| Crystal | Symmetry | Case | Functional | Remark | Result |
|---|---|---|---|---|---|
| platinum(IV) fluoride (PtF$_{4}$) | Fdd2 | $\mathrm{Mn_{Pt}}$ center | ML-hybrid DFT (HSE06) | further charges may be stable | acceptor level (-1/0) above E$_{v}$ 2.4 eV |
| AlGaCuZr | Pmmm | - | ML-DFT (r2SCAN) | - | α$_{V}$/3 at room temperature 11 ppm/K |
| MoScPd2 | Fm-3m | - | ML-DFT (r2SCAN) | - | bulk modulus B 161 GPa |
| PbK$_{2}$S$_{2}$ | C2/c | calculated at 300 K | ML-DFT (r2SCAN) | - | lattice contribution to thermal conductivity in the isotopically pure limit 0.9 W/(m K) |